The following values are all machine-learning estimates of the named functional's results, rather than calculations or measurements. Some random noise has been added.

In the estimated r2SCAN+rVV10 description of Pt(001)/α-cristobalite-type SiO2(101) with 7.3e14 atoms/cm² of Al between film and substrate (remark: this method failed a lab check: a work of adhesion's change between two substrates), the work of separation (relaxed, with the impurity staying on whichever surface gives the lower energy) is 0.5 J/m2.
The estimated r2SCAN result for the relaxed separation work of the Ru(0001)/BaSO4(100) (baryte structure) stack with 0.58 ML of O between the layers (remark: not checked against measurements) is about 0.2 J/m2.
In the case of Rh(001) in contact with monazite-type LaPO4(010) across an interface containing N at a dose of 2.3e14 cm^-2 (remark: not checked against measurements), the film-substrate work of separation (including relaxation, with the impurity remaining on the surface where it is more stable) from estimated r2SCAN is 0.3 J/m2.
Note on NiAl(110) in contact with Ti-ended TiB2(0001) (aluminium diboride structure) across an interface containing 5.7e14 O atoms per square centimetre (remark: this method has passed no lab check, and failed one on pairs that react): work of adhesion (energy per area to part the interface into relaxed surfaces, leaving the impurity where the energy is lower) with estimated r2SCAN+rVV10 is about 1.9 J/m2.
In estimated r2SCAN, the work of separation after relaxation associated with a film of Re(0001) on MoO2(-101) (tugarinovite structure) with S at 3.7 atoms per nm² at the interface (remark: not checked against measurements) is about 0.74 J/m².
If you need the interfacial work of separation (both surfaces relaxed, impurity retained by the one that binds it more strongly) for the Ni(001)/In2O3(110) (bixbyite structure) boundary decorated with F at 0.75 monolayer coverage (remark: not checked against measurements), estimated r2SCAN gives 0.56 J/m².
Entry for B-ended TiB2(0001) (aluminium diboride structure) covered first with H at a coverage of 0.44 ML and then with Ir(111) (remark: not checked against measurements): estimated r2SCAN relaxed separation energy per unit area = 1.82 J/m2.
Estimated r2SCAN+rVV10 | Pd(111)/tugarinovite-type MoO2(-101) with Al at a coverage of 3/4 ML between film and substrate (remark: this method has passed no lab check, and failed one on pairs that react) | relaxed film-substrate work of separation | 2.2 J/m2
Estimated r2SCAN puts the work of separation for Bi(0001) deposited over 6.0e14 atoms/cm² of N on anti-anatase-type Mo2N(100) (remark: not checked against measurements) at about 0.21 J/m².
For reference, the estimated r2SCAN+rVV10 relaxed work of separation (cost per unit area of detaching the film, with the impurity on the more favourable face) for Au(111) on rock salt-type HfN(110) with O at a coverage of 0.25 ML where the two meet (remark: this method has passed no lab check, and failed one on pairs that react) is about 1.4 J/m².
Estimated r2SCAN predicts the relaxed film-substrate work of separation for a film of Rh(111) on PtSi(011) (MnP structure) with Al at a coverage of 2/3 ML at the interface (remark: not checked against measurements) to be 2.7 J/m2.
For a film of Mo(110) on Co-ended FeSi-type CoSi(111) with a sheet density of 7.0e14 O atoms per cm² at the interface (remark: not checked against measurements), the estimated r2SCAN interfacial work of separation is 1.32 J/m².
